Estimated by a model fitted to DFT

The 0 state of Sn in interstitial configuration in CaF2 (Fm-3m) (fluorite-type) was studied in ML-estimated r2SCAN, where its migration enthalpy equals 0.86 eV.

B at a C site next to a Mg_Si substitution in 4H-SiC was studied in ML-HSE06 (remark: shallow levels aren't counted), where its -1/-2 thermodynamic level below the CBM equals 1.38 eV.

A missing O atom beside As substituting for Ce in fluorite CeO2 was studied in surrogate HSE06 (remark: shallow levels aren't counted), where its distance of the -1/-2 level below the conduction band equals 0.32 eV.

A nearest-neighbor pair of an Y atom occupying a Si site and substitutional Sc on the Si sublattice in α-quartz SiO2 was studied in surrogate HSE06, where its charge-conserving binding energy for Sc_Si(0) + Y_Si(+1) → Sc_Si–Y_Si(+1) equals 1.5 eV.

The B_Al-Sn_Al complex in wurtzite AlN (P63mc) was studied in surrogate HSE06 (remark: shallow levels aren't counted), where its E(+2/+1) − E_VBM equals 0 eV.

A single Sc atom replacing Si with a single La atom replacing Si as its nearest neighbour in β-Si3N4 (P63/m) was studied in ML-HSE06, where its pair binding energy at total charge -1 equals 0.28 eV.

Within ML-predicted r2SCAN, Ni_int in charge state +1 in MoS2 (bulk 2H) is found to have a kinetic barrier to long-range diffusion of 0.64 eV.

Ag at a site normally held by Ga paired with O on the As sublattice at nearest-neighbour distance in zinc-blende GaAs was studied in ML-predicted HSE06, where its association energy for Ag_Ga(-2) + O_As(+1) → Ag_Ga–O_As(-1) equals 1.51 eV.